Output of a DFT surrogate (not calculations).

When Ir₃Sb(AsO₄)₆ (space group R3) is calculated with ML-r2SCAN+U, the inverse volume compressibility is 57 GPa.